Machine-learning estimates, not calculations

{"formula": "4H-SiC", "sg": "P63mc, No. 186", "case": "nearest-neighbor Li_i–H_i pair", "xc": "ML-estimated HSE06 hybrid DFT", "remark": "shallow levels aren't counted", "transition level above valence band (+2/0) [eV]": 1.22}
{"formula": "m-HfO2", "case": "nearest-neighbor F_i–P_Hf pair", "xc": "ML-estimated HSE06 hybrid DFT", "remark": "shallow levels aren't counted", "transition level above valence band (0/-2) [eV]": 4.3}